At the ML-r2SCAN meta-GGA level, Rh2Si in contact with GaN(000-1) shows a specific interfacial energy of 1.81 J m⁻².
At the ML-r2SCAN meta-GGA level, trigonal C4K4NiPt (P-3m1) shows a r2SCAN-calculated ε_inf of 5.64.